ML estimates.

With ML-r2SCAN+rVV10 with HSE06 band edges, we obtain for a film of cubic Mg2Sn(110) on trigonal Ag2BaS2(0001) a VBO (film − the substrate) of 1.84 eV. Calculations on a film of cubic Mg2Sn(110) on tetragonal BaTiO3(210) with ML-r2SCAN+rVV10 with HSE06 band edges yield a VBO (film − the substrate) of 3.46 eV. With ML-r2SCAN+rVV10 with HSE06 band edges, we obtain for a film of orthorhombic La3TaO7(110) on orthorhombic Ca3GeO(110) a VBO (film − the substrate) of -4.24 eV. Calculations on a film of cubic BaSnO3(100) on tetragonal BaHI(001) with ML-r2SCAN+rVV10 with HSE06 band edges yield a VBO (film − the substrate) of -0.36 eV. Calculations on a film of cubic BaO(100) on orthorhombic perovskite NaMgF3(001) with ML-r2SCAN+rVV10 with HSE06 band edges yield a VBO (film − the substrate) of 4.94 eV. With ML-r2SCAN+rVV10 with HSE06 band edges, we obtain for a film of α-BiNbO4(010) on cubic BAs(110) a VBO (film − the substrate) of -1.08 eV. With ML-r2SCAN+rVV10 with HSE06 band edges, we obtain for a film of monoclinic Al2O3(100) on tetragonal CuGaSe2(101), lattice match 2 a VBO (film − the substrate) of -2.70 eV. Calculations on Pm-3m K3OI(110) on Pnnm PdO2(110) with ML-r2SCAN+rVV10 with HSE06 band edges yield a VBO (film − the substrate) of 0.70 eV. With ML-r2SCAN+rVV10 with HSE06 band edges, we obtain for a film of tetragonal HgCdTe2(100) [zincblende (110)] on orthorhombic Sb2Se3(101) a VBO (film − the substrate) of 0.60 eV. Calculations on a film of tetragonal PrOCl(001) on TiO2(110) [P42/mnm], lattice match 3 with ML-r2SCAN+rVV10 with HSE06 band edges (remark: 4f levels left out) yield a VBO (film − the substrate) of 0.05 eV. Calculations on Fd-3m Si(110) on I41/a HfGeO4(001) with ML-r2SCAN+rVV10 with HSE06 band edges yield a VBO (film − the substrate) of 4.27 eV. Calculations on a film of cubic Si(100) on orthorhombic CaTiO3(010) with ML-r2SCAN+rVV10 with HSE06 band edges yield a VBO (film − the substrate) of 3.16 eV. Calculations on a film of orthorhombic MgSiN2(120) on 2H-AgAlO2(11-20) with ML-r2SCAN+rVV10 with HSE06 band edges yield a VBO (film − the substrate) of 0.21 eV. Calculations on a film of cubic BaZrO3(100) on spinel MgIn2S4(100) with ML-r2SCAN+rVV10 with HSE06 band edges yield a VBO (film − the substrate) of -0.09 eV. With ML-r2SCAN+rVV10 with HSE06 band edges, we obtain for a film of cubic GaP(110) on rhombohedral BiI3(01-12), lattice match 3 a VBO (film − the substrate) of 0.90 eV. With ML-r2SCAN+rVV10 with HSE06 band edges, we obtain for a film of tetragonal ZrO2(100) on orthorhombic BaCeO3(001) a VBO (film − the substrate) of -0.33 eV.